Estimated by a model fitted to DFT

With ML-r²SCAN+rVV10, we obtain for Fm-3m Co2FeSi(111) on Fm-3m Fe3Al(111) a work of separation W_sep of 5.99 J m⁻².
With ML-r²SCAN+rVV10, we obtain for I-42m Cu2WS4(001) on Ibam Na3AgO2(001) a work of separation W_sep of 0.4 J m⁻².
With ML-r²SCAN+rVV10, we obtain for hexagonal Sc5Ge3(10-10) covered by hexagonal Ti2InN(0001) a work of separation W_sep of 3.77 J m⁻².
With ML-r²SCAN+rVV10, we obtain for tetragonal HfO2(001) covered by kesterite Cu2ZnSnS4(001) a work of separation W_sep of 0.61 J m⁻².
With ML-r²SCAN+rVV10, we obtain for rhombohedral RbHoSe2(10-14) covered by hexagonal LaGa2(10-11) (remark: this method failed a lab check: work of separation) a work of separation W_sep of 0.88 J m⁻².
With ML-r²SCAN+rVV10, we obtain for orthorhombic Cs2Se3(110) covered by tetragonal LaOF(101) a work of separation W_sep of 0.39 J m⁻².
With ML-r²SCAN+rVV10, we obtain for cubic ZnGa2O4(110) covered by cubic GaAs(110) a work of separation W_sep of 1.19 J m⁻².
Calculations on R-3m PtCoO2(0001) on Pm-3m BaMoO3(100) with ML-r²SCAN+rVV10 yield a work of separation W_sep of 3.4 J m⁻².
With ML-r²SCAN+rVV10, we obtain for orthorhombic YGe3(010) covered by tetragonal Cr5B3(112) a work of separation W_sep of 3.41 J m⁻².
With ML-r²SCAN+rVV10, we obtain for trigonal V6C5(0001) covered by WC-type MoP(0001) a work of separation W_sep of 6.01 J m⁻².
With ML-r²SCAN+rVV10, we obtain for the interface between Sr(111) and ε-TaN-type TaN(10−11) (remark: this method has passed no lab check, and failed one on pairs that react) a work of separation W_sep of 1.98 J m⁻².
With ML-r²SCAN+rVV10, we obtain for rhombohedral ZnPdF6(01-12) covered by tetragonal CuAu(101) (remark: this method failed a lab check: work of separation) a work of separation W_sep of 1.15 J m⁻².
With ML-r²SCAN+rVV10, we obtain for Ibam Ti6Ge5(010) on P63/mmc Tl(0001) a work of separation W_sep of 1.4 J m⁻².
Calculations on the interface between CuZn(110) and MoB2(10−14) with ML-r²SCAN+rVV10 (remark: this method has passed no lab check, and failed one on pairs that react) yield a work of separation W_sep of 2.9 J m⁻².
Calculations on Fd-3m ScNi2(111) on Fddd RuAl2(101) with ML-r²SCAN+rVV10 (remark: this method failed a lab check: work of separation) yield a work of separation W_sep of 4.24 J m⁻².
With ML-r²SCAN+rVV10, we obtain for ε-ZnO2H2(010) covered by tetragonal TiSb2(110) (remark: this method failed a lab check: work of separation) a work of separation W_sep of 1.2 J m⁻².
With ML-r²SCAN+rVV10, we obtain for the interface between TiN(001) and ZrSiO4(101) (remark: this method failed a lab check: a work of adhesion's change between two substrates) a work of separation W_sep of 1.26 J m⁻².
Calculations on rhombohedral Ba2PCl(0001) covered by hexagonal Zr5Si3(0001) with ML-r²SCAN+rVV10 (remark: this method failed a lab check: work of separation) yield a work of separation W_sep of 1.01 J m⁻².
Calculations on P42/mnm CrO2(100) on Fm-3m TiN(100) with ML-r²SCAN+rVV10 yield a work of separation W_sep of 2.97 J m⁻².
Calculations on cubic TiIr3(111) covered by L12 ScRh3(111) with ML-r²SCAN+rVV10 yield a work of separation W_sep of 5.41 J m⁻².
Calculations on tetragonal Ca3BN3(110) covered by fcc Al(111) with ML-r²SCAN+rVV10 (remark: this method failed a lab check: work of separation) yield a work of separation W_sep of 1.22 J m⁻².
With ML-r²SCAN+rVV10, we obtain for Pbam Y4C5(010) on P6/mmm LaGa2(0001) a work of separation W_sep of 2.63 J m⁻².
Calculations on tetragonal NbP(101) covered by hexagonal V2AlC(0001) with ML-r²SCAN+rVV10 yield a work of separation W_sep of 4.56 J m⁻².
With ML-r²SCAN+rVV10, we obtain for Cmcm LaRh(001) on P42/mnm MgH2(110) (remark: this method failed a lab check: work of separation) a work of separation W_sep of 1.39 J m⁻².
With ML-r²SCAN+rVV10, we obtain for P63/mmc LaSeF(10-12) on P63/mmc InSe(0001) a work of separation W_sep of 0.3 J m⁻².
Calculations on orthorhombic AlTaO4(010) covered by orthorhombic Ca3SiO(100) with ML-r²SCAN+rVV10 yield a work of separation W_sep of 1.18 J m⁻².
Calculations on C15 YNi2(100) covered by hexagonal Mg(0001) with ML-r²SCAN+rVV10 yield a work of separation W_sep of 2.21 J m⁻².
With ML-r²SCAN+rVV10, we obtain for cubic KMgF3(100) covered by monoclinic Pt3Si(11-1) (remark: this method failed a lab check: work of separation) a work of separation W_sep of 0.58 J m⁻².
With ML-r²SCAN+rVV10, we obtain for Pm-3n Mo3Si(110) on R-3m RbHoSe2(10-11) (remark: this method failed a lab check: work of separation) a work of separation W_sep of 1.57 J m⁻².
Calculations on P-62m Pd2Ge(10-10) on Pm-3n W(110) with ML-r²SCAN+rVV10 yield a work of separation W_sep of 4.23 J m⁻².
Calculations on orthorhombic Ca2Ge(001) covered by orthorhombic W2C(010) with ML-r²SCAN+rVV10 (remark: this method failed a lab check: work of separation) yield a work of separation W_sep of 2.43 J m⁻².
Calculations on ε-GaSe(0001) covered by trigonal Ti2O(10-10) with ML-r²SCAN+rVV10 (remark: this method failed a lab check: work of separation) yield a work of separation W_sep of 2.1 J m⁻².